At the ML-r2SCAN+rVV10 level, Ga2S3 in P61 shows a C33 of 85 GPa.

According to ML-r²SCAN, La3AgP2Se2 in P-1 has a C33 of 106 GPa.

According to ML-r²SCAN, ZnFe2Cu4Ni22Pt5 in P4/mmm has a C33 of 283 GPa.

According to ML-r2SCAN+U, GdCr3(BO3)4 in R32 has a C33 of 230 GPa.

At the ML-r²SCAN level, Ge3La2MgRh4 in P-4m2, No. 115 shows a C33 of 165 GPa.

According to ML-r²SCAN, monoclinic F4Hf has a C33 of 240 GPa.

According to ML-r2SCAN+rVV10, Ca2MgNSb in P-31m, No. 162 has a C33 of 131 GPa.

At the ML-r²SCAN level, FeGaLaNiSn in P4/nmm, No. 129 shows a C33 of 125 GPa.